Machine-learning estimates, not calculations

ML-predicted r²SCAN+rVV10 predicts that tetragonal Fe2B(001) grown on pyrochlore Gd2Ti2O7(100) (remark: this method failed a lab check: work of separation) has an ideal work of separation (W_sep) of 1.72 J/m2.
ML-predicted r²SCAN+rVV10 gives cubic MgS(100) grown on cubic BaS(100) an ideal work of separation (W_sep) of 0.44 J/m2.
ML-predicted r²SCAN+rVV10 gives bcc Mo(110) grown on α2-Ti3Al(10-10) an ideal work of separation (W_sep) of 4.56 J/m2.
ML-predicted r²SCAN+rVV10 predicts that hexagonal Zr5Ge3(10-10) grown on tetragonal Cu2CdGeSe4(001) (remark: this method failed a lab check: work of separation) has an ideal work of separation (W_sep) of 2.51 J/m2.
ML-predicted r²SCAN+rVV10 predicts that orthorhombic YSi(111) grown on rhombohedral BaTiO3(11-20) (remark: this method failed a lab check: work of separation) has an ideal work of separation (W_sep) of 1.44 J/m2.
ML-predicted r²SCAN+rVV10 predicts that Pm-3n Mo3Ge(110) on Pbcn V2C(110) has an ideal work of separation (W_sep) of 6.4 J/m2.
ML-predicted r²SCAN+rVV10 gives a Pb(001) coating on C-terminated Ti3AlC(001) (remark: this method has passed no lab check, and failed one on pairs that react) a separation work of 1.58 J/m2.
ML-predicted r²SCAN+rVV10 gives tetragonal ZnGa2S4(100) grown on 4H SiC(11-20) an ideal work of separation (W_sep) of 1.29 J/m2.
ML-predicted r²SCAN+rVV10 predicts that tetragonal FePt(001) grown on cubic Cu3NbS4(100) (remark: this method failed a lab check: work of separation) has an ideal work of separation (W_sep) of 2.44 J/m2.
ML-predicted r²SCAN+rVV10 predicts that Fm-3m Cu(110) on P2/c ScTaO4(010) (remark: this method failed a lab check: work of separation) has an ideal work of separation (W_sep) of 1.03 J/m2.
ML-predicted r²SCAN+rVV10 predicts that cubic SrTl(111) grown on cubic Ba2MgWO6(111) (remark: this method failed a lab check: work of separation) has an ideal work of separation (W_sep) of 1.82 J/m2.
ML-predicted r²SCAN+rVV10 gives orthorhombic ZrTe5(010) grown on 4H-CdBr2(0001) [4H polytype] (remark: this method failed a lab check: work of separation) an ideal work of separation (W_sep) of 0.18 J/m2.
ML-predicted r²SCAN+rVV10 predicts that cubic SrMg(100) grown on tetragonal LaCuOSe(102) (remark: this method failed a lab check: work of separation) has an ideal work of separation (W_sep) of 1.17 J/m2.
ML-predicted r²SCAN+rVV10 gives trigonal SrMg2As2(10-11) grown on orthorhombic K2PtS2(011) an ideal work of separation (W_sep) of 0.41 J/m2.
ML-predicted r²SCAN+rVV10 gives TaN(10-10) (P-6m2) grown on hexagonal NiSb(10-10) an ideal work of separation (W_sep) of 0.71 J/m2.
ML-predicted r²SCAN+rVV10 gives an Ag(111) coating on Si-terminated La2SiO5(010) (remark: this method failed a lab check: a work of adhesion's change between two substrates) a separation work of 0.68 J/m2.
ML-predicted r²SCAN+rVV10 predicts that Fm-3m SrO(100) on Pnma SrCaGe(001) has an ideal work of separation (W_sep) of 0.64 J/m2.
ML-predicted r²SCAN+rVV10 predicts that delafossite PtCoO2(01-12) grown on A15 Nb3Au(111) has an ideal work of separation (W_sep) of 3.6 J/m2.
ML-predicted r²SCAN+rVV10 gives Pm-3m SrMg(110) on R-3 ZnTiO3(10-14) (remark: this method failed a lab check: work of separation) an ideal work of separation (W_sep) of 1.67 J/m2.
ML-predicted r²SCAN+rVV10 predicts that orthorhombic RuB2(001) grown on hexagonal Zr(10-11) has an ideal work of separation (W_sep) of 4.87 J/m2.
ML-predicted r²SCAN+rVV10 predicts that cubic KMgF3(110) grown on tetragonal LaCuOSe(100) has an ideal work of separation (W_sep) of 0.89 J/m2.
ML-predicted r²SCAN+rVV10 predicts that Imma BaAg2(011) on Im-3m Na(111) has an ideal work of separation (W_sep) of 0.62 J/m2.
ML-predicted r²SCAN+rVV10 predicts that cubic CsAu(110) grown on orthorhombic AlTaO4(001) has an ideal work of separation (W_sep) of 0.52 J/m2.
ML-predicted r²SCAN+rVV10 gives cubic PtAl(111) grown on orthorhombic ZrTe5(010) an ideal work of separation (W_sep) of 1.19 J/m2.
ML-predicted r²SCAN+rVV10 predicts that tetragonal TaTe4(100) grown on orthorhombic V3B4(001) has an ideal work of separation (W_sep) of 2.18 J/m2.
ML-predicted r²SCAN+rVV10 predicts that P-62m NaO(10-10) on Pnma YF3(010) has an ideal work of separation (W_sep) of 1.65 J/m2.
ML-predicted r²SCAN+rVV10 predicts that cubic NdSe(100) grown on hexagonal BeO(10-10) (remark: this method failed a lab check: work of separation) has an ideal work of separation (W_sep) of 1.19 J/m2.
ML-predicted r²SCAN+rVV10 predicts that bcc K(110) grown on δ-Ni2Si(100) has an ideal work of separation (W_sep) of 1.39 J/m2.
ML-predicted r²SCAN+rVV10 predicts that tetragonal Nb4N5(001) grown on tetragonal W5Si3(100) has an ideal work of separation (W_sep) of 2.48 J/m2.
ML-predicted r²SCAN+rVV10 gives hexagonal Nb2AlC(10-10) grown on tetragonal Ca4Sb2O(001) (remark: this method failed a lab check: work of separation) an ideal work of separation (W_sep) of 1.23 J/m2.
ML-predicted r²SCAN+rVV10 gives Cmc21 MoP2(111) on Fm-3m Ca(111) an ideal work of separation (W_sep) of 2.29 J/m2.
ML-predicted r²SCAN+rVV10 predicts that hexagonal Zn(0001) grown on rhombohedral RbErO2(0001) (remark: this method failed a lab check: work of separation) has an ideal work of separation (W_sep) of 0.34 J/m2.